{"formula": "CaRuRhGe2", "sg": "I-4m2", "case": "(105) surface", "xc": "ML-DFT-r2SCAN", "surface energy [J/m²]": 1.42}
{"formula": "TiAl contact on Si (100), with Sn segregation", "xc": "ML-DFT-r2SCAN", "interface energy [J/m²]": 0.59}